Output of a DFT surrogate for real and hypothetical materials (not first-principles results)

ML-PBEsol+U run on As3 Ca3 Mo2 O12 (space group Ia-3d, cubic) finished: reflectance R (hν < E_g) = 0.116
ML-HSE06 run on Co1 In2 Mn1 O6 (space group I-4m2, tetragonal) finished: reflectance R (hν < E_g) = 0.161
ML-r2SCAN run on molybdenum tetrafluoride (space group P2_1/m, monoclinic) finished: reflectance R (hν < E_g) = 0.0638
ML-HSE06 run on SbC10Te2H8F3 (space group I222, orthorhombic) finished: reflectance R (hν < E_g) = 0.095
ML-HSE06 run on C2H7LaO8S (space group R3m, rhombohedral) finished: reflectance R (hν < E_g) = 0.0543
ML-r²SCAN and r²SCAN+rVV10 run on CaSe3 (space group P-421m) finished: reflectance R (hν < E_g) = 0.238
ML-r²SCAN and r²SCAN+rVV10 run on Br6 Cd2 Hg1 (space group C2/c, monoclinic) finished: reflectance R (hν < E_g) = 0.109
ML-r2SCAN run on Ca2 Fe1 H8 Na2 (space group Pbam, orthorhombic) finished: reflectance R (hν < E_g) = 0.098
ML-r2SCAN run on Ba3Mg2Ag2P4 (space group P-3m1) finished: reflectance R (hν < E_g) = 0.257
ML-HSE06 run on Ba2 O8 Sr3 (space group C2/m, monoclinic) finished: reflectance R (hν < E_g) = 0.076
ML-r2SCAN run on As2 Pd4 Sb2 Zr3 (space group I-42m, tetragonal) finished: reflectance R (hν < E_g) = 0.378
ML-r²SCAN and r²SCAN+rVV10 run on Ca3 Cl19 Rb1 Sn6 (space group P-1, triclinic) finished: reflectance R (hν < E_g) = 0.100
ML-HSE06 run on Nd8BiRh7Se3S21 (space group P-1) finished: reflectance R (hν < E_g) = 0.265
ML-r²SCAN and r²SCAN+rVV10 run on Ba1 Li1 Sb1 (space group Pnma, orthorhombic) finished: reflectance R (hν < E_g) = 0.254
ML-r2SCAN run on F21 Hf4 Li3 Sr1 (space group I4/m, tetragonal) finished: reflectance R (hν < E_g) = 0.0450
ML-r²SCAN and r²SCAN+rVV10 run on Bi2 S2 Te1 (space group R3m, rhombohedral) finished: reflectance R (hν < E_g) = 0.350
ML-r²SCAN and r²SCAN+rVV10 run on Au2 Ba1 Ge1 S3 Se1 (space group P1, triclinic) finished: reflectance R (hν < E_g) = 0.189
ML-r²SCAN+U and PBEsol+U run on Cd1 Nd1 O1 Sb1 (space group P4/nmm, tetragonal) finished: reflectance R (hν < E_g) = 0.293
ML-r²SCAN and r²SCAN+rVV10 run on Cd1 Mg1 Te4 Zn2 (space group I-42m, tetragonal) finished: reflectance R (hν < E_g) = 0.201
ML-r²SCAN and HSE06 run on As2 Ba2 Mg1 O8 (space group C2/m, monoclinic) finished: reflectance R (hν < E_g) = 0.0669
ML-r2SCAN run on Pb4 Se6 Ti1 (space group Cc, monoclinic) finished: reflectance R (hν < E_g) = 0.281
ML-HSE06 run on ordered Sr0.2Ca0.8Se (space group C2/m, monoclinic) finished: reflectance R (hν < E_g) = 0.143
ML-r2SCAN run on Br1 Ho1 O3 Te1 (space group Pnma, orthorhombic) finished: reflectance R (hν < E_g) = 0.096
ML-r2SCAN run on B24 O48 Sc7 Zr1 (space group P1, triclinic) finished: reflectance R (hν < E_g) = 0.0658